ErAu contact on β-Ga2O3(100) by ML-r²SCAN with HSE06 band edges (remark: this method failed a lab check; 4f levels left out) -> electron injection barrier 0.02 eV
V3Si contact on ZnO(000-1) by ML-r²SCAN with HSE06 band edges (remark: this method failed a lab check) -> electron injection barrier 0.16 eV
Ti3SiC2 contact on AlP(001) by ML-r²SCAN with HSE06 band edges (remark: this method failed a lab check) -> electron injection barrier 0.40 eV
Ti4P3 contact on Ge(001) by ML-r²SCAN with HSE06 band edges (remark: this method failed a lab check) -> electron injection barrier 0.56 eV
HfCo2 contact on GaN(000-1) by ML-r²SCAN with HSE06 band edges (remark: this method failed a lab check) -> electron injection barrier 0.95 eV
Ti4P3 contact on GaN(000-1) by ML-r²SCAN with HSE06 band edges (remark: this method failed a lab check) -> electron injection barrier 0.69 eV
Au2Pb on GaN(000-1) by ML-r²SCAN with HSE06 band edges (remark: this method failed a lab check) -> electron injection barrier 2.05 eV
RuSb contact on ZnO(10-10) by ML-r²SCAN with HSE06 band edges (remark: this method failed a lab check) -> electron injection barrier 0.18 eV